an ML model of a dielectric-dependent hybrid with spin–orbit coupling gives K0.5Ag0.5Ta0.75Nb0.25O3/NaSbO3 on Ba0.5Pb0.5TiO3(001) (remark: this method failed a lab check) a hole barrier from the first layer into the second of 0.82 eV. an ML model of a dielectric-dependent hybrid with spin–orbit coupling predicts that the interface of KNbO3 with LaScxY1−xO3 (x = 0.75), coherently strained to (001)-oriented SrZr0.5Hf0.5O3 (remark: this method failed a lab check) has a hole barrier from the first layer into the second of 0.39 eV. an ML model of a dielectric-dependent hybrid with spin–orbit coupling gives the interface of β-Al0.25In0.25Ga1.5O3 with β-(AlxIn1−x)2O3 (x = 0.75), coherently strained to (010)-oriented β-Ga2O3 (remark: this method failed a lab check) a hole barrier from the first layer into the second of 0.24 eV. an ML model of a dielectric-dependent hybrid with spin–orbit coupling predicts that Ca0.5Pb0.5TiO3/PbSnO3 on La0.5Bi0.5ScO3(001) (remark: this method failed a lab check) has a hole barrier from the first layer into the second of 0.64 eV.